Approximate values from a learned model for possibly hypothetical materials.

crystal  symmetry  method  result
Ti5Al5Fe4NiRh  I-42m  ML-DFT (r2SCAN)  resistivity–mean free path product along the worst axis 170 ×10⁻¹⁶ Ω m²
KTi4Mo2N7  P-3m1  ML-DFT (r2SCAN)  atomization energy per atom 5.90 eV/atom
Na3Al6Fe9GeH37  P4mm  ML-DFT (r2SCAN)  Poisson's coefficient ν 0.231
BeIn2O4  P1  ML-hybrid DFT (HSE06)  clamped-ion polarisability 9.5 Å³ per formula unit